Calculated results with some random noise added

1. m-HfO2, lutetium–titanium complex (Lu_Hf–Ti_Hf): approximate HSE06 donor level (0/+) above Ev 0.79 eV
2. m-ZrO2, silicon incorporated on the zirconium sublattice: approximate HSE06 acceptor ionization energy (-/0) 4.81 eV
3. 4H-SiC (space group P6_3mc), vacancy–hydrogen complex (V_C–H_i): approximate HSE06 donor level (0/+) above Ev 1.81 eV
4. cubic Y2O3 (space group Ia-3), Si on Y's site next to a vacancy of O: approximate HSE06 transition level (3-/-) above Ev 5.55 eV
5. wurtzite AlN (space group P6_3mc), gallium–vacancy complex (Ga_Al–V_N): approximate HSE06 double acceptor level (2-/-) above Ev 5.02 eV
6. wurtzite GaN (space group P63mc), Li on Ga's site next to Mg on Ga's site: approximate HSE06 (remark: the host may rearrange around Li_Ga–Mg_Ga(+1); the host may rearrange around Li_Ga–Mg_Ga(0)) donor level (0/+) above Ev 0.17 eV
7. HfZrO4 (space group Pc), Y on Hf's site next to a vacancy of O, an ordered alloy: approximate HSE06 acceptor ionization energy (-/0) 4.18 eV
8. alpha-Al2O3 (space group R-3c), Y on Al's site next to a vacancy of O: approximate HSE06 (remark: a lower state of Y_Al–v_O(+3) may be missing) triple donor level (2+/3+) above Ev 1.07 eV